All values below are estimates from a machine-learned model of what the named method would give, not calculations or measurements. Some random noise has been added.

Estimated HSE06 puts the binding energy (drop in energy from two distant neutral defects to one neutral pair) for As on the F sublattice next to one Sb atom in place of a host F atom in CaF2 at 3.0 eV.
The estimated HSE06 prediction for the neutral-pair binding energy (positive when the pair is more stable than its separate neutral parts) of a single Ba atom replacing Si in the first coordination shell of a single Na interstitial in α-quartz SiO2 is 7.0 eV.
If you need the defect binding energy (pair and separate parts all uncharged, positive means bound) for one O atom in an interstitial position and an extra Pt atom between lattice sites in adjacent positions in the zinc-blende BAs lattice, estimated HSE06 gives about 1.9 eV.
Density functional theory with estimated HSE06 puts the binding energy (cost of moving the two defects far apart, all species neutral) for the nearest-neighbour configuration of Sr at a site normally held by Si and an extra Fe atom between lattice sites in SiC (P63mc) at 3.28 eV.
This section concerns a single Co interstitial paired with one Cl atom in place of a host Te atom at nearest-neighbour distance in zinc-blende ZnTe, whose neutral-pair binding energy (positive when the pair is more stable than its separate neutral parts) in estimated HSE06 is about 0.68 eV.
We report the estimated HSE06 pair binding strength (energy by which the neutral pair lies below its separate neutral constituents) for a complex of a vacancy on the S sublattice and an extra F atom on the monolayer at nearest-neighbour separation in monolayer WS2 as 4.27 eV.
